Estimated by a model fitted to DFT

surrogate r²SCAN+rVV10 predicts that Pd(111) on Sr-ended SrVO3(001) (cubic perovskite structure) (remark: this method has passed no lab check, and failed one on pairs that react) has a work of separation (WoS) of 1.5 J/m².
surrogate r²SCAN+rVV10 gives the hexagonal Pt₂B (101̄0)/fcc rhodium (100) interface a work of interfacial separation of 4.36 J/m².
surrogate r²SCAN+rVV10 gives the hexagonal cobalt (0001)/cubic ceria (111) interface (remark: this method failed a lab check: work of separation) a work of interfacial separation of 1.96 J/m².
surrogate r²SCAN+rVV10 gives the orthorhombic indium monosulfide (010)/trigonal zirconium diselenide (0001) interface a work of interfacial separation of 0.22 J/m².
surrogate r²SCAN+rVV10 gives I4/mmm NbGa3(001) on Pm-3m Mg3NF3(100) (remark: this method failed a lab check: work of separation) a work of interfacial separation of 0.75 J/m².
surrogate r²SCAN+rVV10 predicts that the hexagonal magnesium (101̄0)/orthorhombic chrome carbide (001) interface has a work of interfacial separation of 2.76 J/m².
surrogate r²SCAN+rVV10 predicts that Fm-3m RbCl(100) on P4/nmm LaOBr(001) has a work of interfacial separation of 0.15 J/m².
surrogate r²SCAN+rVV10 gives a film of Al₃Sc (111) on delafossite-structured PdCoO₂ (011̄2) (remark: this method has passed no lab check, and failed one on pairs that react) a work of separation (WoS) of 2.98 J/m².
surrogate r²SCAN+rVV10 predicts that the hexagonal palladium silicide (0001)/cubic LaPt₂ (111) interface has a work of interfacial separation of 2.91 J/m².
surrogate r²SCAN+rVV10 predicts that the cubic PtSn₂ (111)/hexagonal niobium nitride (101̄0) interface has a work of interfacial separation of 0.9 J/m².
surrogate r²SCAN+rVV10 gives Pm-3m SrTl(100) on Im-3m W(110) a work of interfacial separation of 2.6 J/m².
surrogate r²SCAN+rVV10 predicts that the orthorhombic barium zinc fluoride (010)/spinel zinc thioaluminate (110) interface has a work of interfacial separation of 0.58 J/m².
surrogate r²SCAN+rVV10 predicts that Pnnm InS(101) on I41/amd ThSiO4(110) has a work of interfacial separation of 1.06 J/m².
surrogate r²SCAN+rVV10 predicts that the B2 HoRh (110)/rock-salt cadmium oxide (100) interface (remark: this method failed a lab check: work of separation) has a work of interfacial separation of 2.33 J/m².
surrogate r²SCAN+rVV10 gives the hexagonal Ta₄AlC₃ (0001)/orthorhombic rhodium(III) oxide (001) interface (remark: this method failed a lab check: work of separation) a work of interfacial separation of 4.96 J/m².
surrogate r²SCAN+rVV10 predicts that P42/nmc ZrO2(100) on Fm-3m SrTe(100) has a work of interfacial separation of 0.55 J/m².